Rough figures, taken from calculations and perturbed at random

## baddeleyite-type HfO2, tin-carbon pair (SnHf–CO)
approximate DFT-HSE06 results
remark: some electrons of C_O–Sn_Hf(-4) may be the host's own
binding energy of the complex for n-type limit, EF = Ec (positive means attraction): -1.2 eV